The ML-estimated bulk modulus B exhibited by HPt is 288 GPa. The ML-estimated bulk modulus B exhibited by Cr8N is 223 GPa. The ML-estimated bulk modulus B exhibited by Cs$_{6}$LiSc$_{4}$Cl$_{19}$ is 19.8 GPa. The ML-estimated bulk modulus B exhibited by GdFe$_{3}$Ni$_{2}$ is 129 GPa.